In2SiO6 (Fmmm) / ML-HSE06 / high-frequency relative permittivity: 3.38
Mo3Ge2N2 (P-6m2) / ML-HSE06 / estimated E_g: 0.00 eV
V5Si4(021) (Pnma) / ML-r²SCAN / work function: 4.45 eV
SnTh2O5(11-2) (P2_1/m) / ML-r²SCAN / E_vac − E_VBM: 4.99 eV